Machine-learning estimates, not calculations

According to estimated r2SCAN+rVV10, Co(0001) on TaN-ended TaN(0001) (ε-TaN structure) (remark: this method has passed no lab check, and failed one on pairs that react) has a W_sep of 2.74 J/m^2.
According to estimated r2SCAN+rVV10, Fm-3m Ca(111) on Pnma GdAlO3(110) (remark: this method failed a lab check: work of separation) has a W_sep of 1.35 J/m^2.
According to estimated r2SCAN+rVV10, Pm-3m Fe4N(100) on I41/a SrMoO4(001) (remark: this method failed a lab check: work of separation) has a W_sep of 1.5 J/m^2.
At the estimated r2SCAN+rVV10 level, K (110) on a B-terminated TaB2 (0001) substrate (remark: this method has passed no lab check, and failed one on pairs that react) shows a W_sep of 1.44 J/m^2.
At the estimated r2SCAN+rVV10 level, Co (0001) on a W2C (111) substrate (remark: this method has passed no lab check, and failed one on pairs that react) shows a W_sep of 3.89 J/m^2.
At the estimated r2SCAN+rVV10 level, cubic HfIr3 (110) grown on cubic ZnSe (100) (remark: this method failed a lab check: work of separation) shows a W_sep of 2.18 J/m^2.
At the estimated r2SCAN+rVV10 level, tetragonal AlGaAs2 (100) [zincblende (110)] grown on monoclinic Cu2GeSe3 (010) shows a W_sep of 1.64 J/m^2.
At the estimated r2SCAN+rVV10 level, P-3m1 PtS2(0001) on C2/c SrAl4O7(100) shows a W_sep of 0.33 J/m^2.